Within ML-HSE06 hybrid DFT, Mg on Ga's site in InGaO3 in P63/mmc (remark: further charges may be stable) is found to have a transition level above valence band (0/-1) of 0.78 eV.
Within ML-r²SCAN+rVV10, the RuSi(110)/SrO(100) interface, coincidence cell 2 (remark: this method failed a lab check) is found to have a work of separation of 1.25 J/m².
Within ML-r2SCAN meta-GGA, Cd2B5O9Br·H2O in P1 is found to have an electron effective mass of 0.60 m_e.
PbCdHf2O6 in Pmc21 was studied in ML-r2SCAN meta-GGA, where its shear modulus equals 78 GPa.
the Ra3BP3(001) surface in P21/c (from the bulk band edges) was studied in ML-r2SCAN meta-GGA, where its ionization potential equals 2.76 eV.
A magnesium-on-indium substitution (Mg_In) in Ag2In2Se3Te in C2 (optimal growth conditions for forming the defect) was studied in ML-r²SCAN with HSE06 band edges (remark: further charges may be stable), where its formation energy with Fermi level in mid gap equals 0.64 eV.
Within ML-r²SCAN with HSE06's shift, amorphous Zr46Sc31La14Ti9 oxide (remark: a learned potential made the glass; this method failed a lab check) is found to have a predicted Tauc gap of 4.68 eV.
the Cd2BeS3(110) surface in Cmc21 was studied in ML-r2SCAN meta-GGA, where its ionization potential equals 6.50 eV.
Mg3Ga2Sn3 in Immm was studied in ML-r2SCAN meta-GGA, where its bulk modulus equals 51.8 GPa.
bilayer GeTeSe was studied in ML-r²SCAN+rVV10 (remark: this method failed a lab check), where its work of separation equals 0.286 J/m².
Within ML-r2SCAN meta-GGA, the Cu2Th3S7(001) surface in P21/c is found to have a surface energy of 0.63 J/m2.
amorphous As87In13 oxide was studied in ML-r2SCAN meta-GGA (remark: a learned potential made the glass), where its static dielectric constant equals 9.1.